Values estimated by a neural network for materials that may not exist:

[ML-r²SCAN] CuSc₁₂Co₁₆Bi₃ intermetallic (P1): bulk modulus B = 105 GPa
[ML-r²SCAN] HfPt₂Zn intermetallic (Pmmn): bulk modulus B = 198 GPa
[ML-r²SCAN] Ac₂Zn₅In₆Ga₃Ni₂ (P1): bulk modulus B = 72 GPa
[ML-PBEsol] lithium zinc silicide (Li₄ZnSi₃) (Pmn2₁): bulk modulus B = 50.8 GPa
[ML-r²SCAN] Zr₁₂MoP₃N₂₃ (Immm): bulk modulus B = 224 GPa
[ML-r²SCAN+rVV10] strontium magnesium lead selenide (SrMgPb₆Se₈) (Pnma): bulk modulus B = 47.2 GPa
[ML-r²SCAN] magnesium tantalum oxide (Mg₃Ta₂O₈) (C2/c): bulk modulus B = 112 GPa
[ML-r²SCAN] Rb16Tl7InRh8I48 (P-3m1): bulk modulus B = 11.5 GPa